SmPO4 [P21/c, no. 14], (010) slab, from the bulk band edges; ML-HSE (remark: 4f levels left out); valence band maximum below the vacuum level: 8.46 eV
Zn5Cu5NiW [P-4m2, no. 115], (113) slab; ML-r²SCAN; surface formation energy: 1.61 J m-2